A fitted model's guesses for materials that may not exist (not first-principles results):

When Cmcm SnSe(010) on Fd-3m Ge(111), fit 3 is calculated with ML-r2SCAN+rVV10 with HSE06 band edges, the VBM of SnSe relative to Ge is -0.3 eV.
When In/H-terminated diamond(110) is calculated with ML-r2SCAN meta-GGA, the γ_int is -0.6 J/m2.
When the (113) ScVSi surface (space group P4/nmm) is calculated with ML-r2SCAN meta-GGA, the work function Φ is 3.8 eV.
We ran ML-HSE06 hybrid DFT on Ge2IrO6 (space group C2/c) and found that its predicted electronic band gap is 1.6 eV.